Estimates from a network trained on simulations for materials that may not exist (not simulated directly)

[ML-r²SCAN+rVV10] LaTaO4 (100) on top of Hf2N2S (0001) (remark: this method failed a lab check): work of separation = 1.32 J/m²
[ML-r²SCAN+rVV10] PrB6 (111) on top of Pt (111) (remark: this method failed a lab check): work of separation = 3.55 J/m²
[ML-r²SCAN+rVV10] KF (100) on top of Ta2Si (112), coincidence cell 2 (remark: this method failed a lab check): work of separation = 0.97 J/m²
[ML-r²SCAN+rVV10] R-3 La4Ti3O12(0001) on I-42d CuGaS2(101) (remark: this method failed a lab check): work of separation = 0.78 J/m²
[ML-r²SCAN+rVV10] ZrSiS (001) on top of BiOCl (001) (remark: this method failed a lab check): work of separation = 0.30 J/m²
[ML-r²SCAN+rVV10] I-43d Sc4C3(110) on Pnma YAlO3(100) (remark: this method failed a lab check): work of separation = 2.22 J/m²
[ML-r²SCAN+rVV10] GaPO4 (0001) on top of GaAs (111)A, coincidence cell 2 (remark: this method failed a lab check): work of separation = 1.66 J/m²
[ML-r²SCAN+rVV10] Fddd RuGa2(001) on Fm-3m AgCl(100) (remark: this method failed a lab check): work of separation = 1.23 J/m²
[ML-r²SCAN+rVV10] P-6m2 InSe(0001) on R-3m BaNiF6(10-10) (remark: this method failed a lab check): work of separation = 0.26 J/m²
[ML-r²SCAN+rVV10] YSi (001) on top of WSi2 (101) (remark: this method failed a lab check): work of separation = 2.45 J/m²
[ML-r²SCAN+rVV10] NdSF (001) on top of SrS (100) (remark: this method failed a lab check): work of separation = 0.65 J/m²
[ML-r²SCAN+rVV10] MgTiO3 (0001) on top of ZnAl2S4 (100) (remark: this method failed a lab check): work of separation = 0.74 J/m²